Approximate values from a learned model for real and hypothetical materials (not calculations).

At the ML-r2SCAN level, Mg2AlTaO6 (space group Fm-3m) shows an αe of 3.4.
According to ML-r2SCAN, Ti6LaSc (space group No. 200) has a cohesive energy of 4.3 eV atom⁻¹.
According to ML-r2SCAN, Ca4Zr4Zn3In4Ga (space group F-43m) has an unscreened Drude plasma frequency ħω_p of 2.2 eV.
At the ML-r²SCAN+rVV10 shifted to the HSE06 gap level, C10H16I2Sb2Ni (space group No. 2) shows a photon energy at which the direct absorption coefficient reaches 10 μm⁻¹ of 3.3 eV.
At the ML-r2SCAN level, Mg2Al10NiPtAu6 (space group Fmm2) shows a vF,rms of 8 ×10⁵ m/s.
At the ML-r²SCAN+rVV10 shifted to the HSE06 gap level, C4H8N3O3As (space group No. 4) shows a direct optical absorption coefficient α at λ = 589 nm of 0 per μm.
According to ML-r2SCAN, Cu21NiRh2 (space group No. 166) has an ε2^inter(3 eV) of 9.
According to ML-r2SCAN, CaW6Ga2 (space group No. 123) has an ε2^inter(1 eV) of 28.